Calculated results with some random noise added

{"formula": "4H-silicon carbide", "sg": "P63mc", "case": "carbon-on-silicon antisite defect adjacent to a scandium dopant on a silicon site", "xc": "approximate HSE06", "(0/+) level relative to the valence band maximum [eV]": -0.01}
{"formula": "monoclinic hafnium oxide", "sg": "P21/c", "case": "calcium dopant on a hafnium site adjacent to a niobium dopant on a hafnium site", "xc": "approximate HSE06", "remark": "the host may rearrange around Ca_Hf–Nb_Hf(+1)", "(−/+) level relative to the valence band maximum [eV]": 1.3}
{"formula": "hexagonal lanthanum oxide", "sg": "P-3m1", "case": "hafnium dopant on a lanthanum site adjacent to a nitrogen dopant on an oxygen site", "xc": "approximate HSE06", "(0/3+) level relative to the valence band maximum [eV]": 2.2}
{"formula": "gallium arsenide", "case": "arsenic-on-gallium antisite defect adjacent to a carbon dopant on an arsenic site", "xc": "approximate HSE06", "acceptor ionization energy (−/0) [eV]": 1.08}